Estimates, from a fitted model

Columns: ML-estimated lattice constant a [Å]; ML-estimated formation enthalpy [eV/at.]; ML-estimated thermal conductivity [W/(m K)]
tetragonal DyZrSi (P4/nmm) is 4.073 -0.76 11.2
tetragonal MgZrBi2Pd2 (I-42d) is 6.49 -0.63 1.90
Al0.3Rh1.7TeO6 (P42/mnm) is 4.661 -1.24 11.7
hexagonal CrIrBi (P63/mmc) is 5.960 -0.03 4.47
cubic Cr0.23W0.77 (Im-3m) is 3.613 0.04 92
ZnGa2O3.93Ag0.07 (Fd-3m) is 8.62 -2.14 8.4
rhombohedral Cu3SbSTe3 (R3m) is 6.204 -0.17 1.70
EuFe1.95Co0.05Sb2 (I4/mmm) is 4.277 -0.46 2.39
tetragonal Yb2NiGe2N4 (I4/mmm) is 4.551 -0.84 8.0
trigonal HfAs2H2O6 (P-3m1) is 5.782 -1.87 2.69
tetragonal CdYb2O4 (I41/amd) is 7.46 -3.03 4.12
hexagonal TmSnGe (P-6m2) is 4.207 -0.64 20.5
SrMg8Ag4 (I4/mmm) is 9.39 -0.18 43.6
cubic Cs2AgDyF6 (Fm-3m) is 8.78 -3.17 0.72
CsCd4P3 (P4/mmm) is 4.327 -0.30 1.42
cubic Mn0.493Co0.01Fe2.463O4 (Fd-3m) is 8.29 -1.75 7.0
tetragonal PbTi0.2Hf0.8O3 (P4mm) is 4.204 -2.68 1.52
cubic Y0.46Zr0.54Fe2 (Fd-3m) is 7.22 -0.20 13.3
tetragonal AlCoPO (P4/nmm) is 3.603 -1.53 15.3
cubic GaTaRu2 (Fm-3m) is 6.044 -0.60 7.3
Sr8Sm6OF32 (R-3) is 7.71 -4.29 2.20
tetragonal LaMnB2Fe4 (I4/mcm) is 6.57 -0.25 7.1
AlNb0.14Zr1.86C (P63/mmc) is 3.374 -0.76 22.7
cubic Cs2GaAgCl6 (Fm-3m) is 10.16 -1.69 0.55